All results below come from a machine-learned surrogate that estimates what the named method would give; none is a calculation or measurement. Some random noise has been added.

The ML-HSE06 data give the binding energy for a pair of adjacent defects in orthorhombic Si2N2O comprising the H_i defect and substitutional Sc on the N site (remark: all defects neutral) as 3.76 eV.
The table lists the ML-HSE06 defect-defect binding energy for C occupying one Sb site adjacent to the Zr-on-Ga substitution in GaSb (remark: all defects neutral) as 1.8 eV.
We report the ML-HSE06 defect-pair binding energy (all species neutral, positive for attraction) for an interstitial Al atom as a nearest neighbour of the H-on-P substitution in GaP (F-43m) as 3.2 eV.
When Sn occupying one Mo site and a single F adatom side by side in monolayer MoS2 is treated with ML-HSE06, the pair dissociation energy (energy needed to split the neutral pair into isolated neutral defects) is 0.9 eV.
For one Ta atom in place of a host Be atom and a single H interstitial side by side in wurtzite BeO, we find the ML-HSE06 neutral-pair binding energy (positive when the pair is more stable than its separate neutral parts) to be 1.3 eV.
We consider an extra Fe atom between lattice sites and the Hf-on-Si substitution in adjacent positions in the Si3N4 lattice (remark: all defects neutral), for which the ML-HSE06 defect-defect binding energy is 0.6 eV.
For reference, the ML-HSE06 complex binding energy (sum of the two neutral formation energies minus that of the neutral pair) for the nearest-neighbour pair of Zr occupying one Si site and Na occupying one Si site in Si2N2O is about 0.5 eV.
Applied to the 1NN complex of a single As atom replacing O with As substituting for O in α-Al2O3, ML-HSE06 gives the pair binding energy (energy of the isolated neutral defects minus that of the neutral pair) as about 2.12 eV.
Result for Si occupying one O site next to a single Si atom replacing O in polar orthorhombic HfO2, ML-HSE06 level, association energy (energy released on pairing, with all species neutral): -0.3 eV.
The ML-HSE06 prediction for the binding energy (energy released when two neutral defects form a neutral pair) of the N adatom paired with Be occupying one Te site at nearest-neighbour distance in monolayer MoTe2 is 2.8 eV.
Modelling interstitial Ag adjacent to interstitial Mo in monoclinic ZrO2 (remark: all defects neutral) with ML-HSE06, one finds that the defect-pair binding energy is -0.1 eV.
The ML-HSE06 result for the binding energy (energy released when two neutral defects form a neutral pair) of the Br-on-O substitution paired with a single Ga atom replacing Si at nearest-neighbour distance in SiO2 is about 6.6 eV.
The predicted neutral-state binding energy for the Ag interstitial directly beside Te occupying one O site in MgO, using ML-HSE06, is about 1.01 eV.
Method: ML-HSE06; property: binding energy (cost of moving the two defects far apart, all species neutral); structure: interstitial Zr trapped at the V_Ce defect in CeO2; value: about 9.1 eV.
